Estimates for ideal, clean interfaces

Formula; Theory; Remark; Work of separation [J/m²]
L12 ThRh3(110)/bcc chromium(100) interface; estimated r²SCAN+rVV10; -; 4.98
tetragonal Cr5B3(112)/rhombohedral Pd20Te7(01-12) interface; estimated r²SCAN+rVV10; -; 3.35
cubic niobium-tin(110)/tetragonal calcium molybdate (001) interface; estimated r²SCAN+rVV10; this method failed a lab check: work of separation; 2.33
tetragonal Ta3B2(110)/hexagonal nickel antimonide (10-10) interface; estimated r²SCAN+rVV10; -; 2.67
α-GaGeTe(0001)/hexagonal cadmium sulfide (0001)B interface; estimated r²SCAN+rVV10; -; 0.35
tetragonal CsAuCl3(112)/monoclinic aluminum niobate (110) interface; estimated r²SCAN+rVV10; -; 0.48
rhombohedral SmSI(0001)/rhombohedral magnesium cyanamide (01-12) interface; estimated r²SCAN+rVV10; -; 0.23
R3m MoS2(0001) on F-43m InP(111)A; estimated r²SCAN+rVV10; -; 0.32
C15 NdMg2(111)/cubic boron phosphide (111)A interface; estimated r²SCAN+rVV10; this method failed a lab check: work of separation; 3.01
monoclinic CuAl(001)/perovskite Ti3AlC(100) interface; estimated r²SCAN+rVV10; -; 3.13
tetragonal digallium pentatelluride (100)/cubic zinc selenide (111)B interface; estimated r²SCAN+rVV10; -; 0.53
rhombohedral arsenic(0001)/cubic TiIr3(110) interface; estimated r²SCAN+rVV10; -; 2.72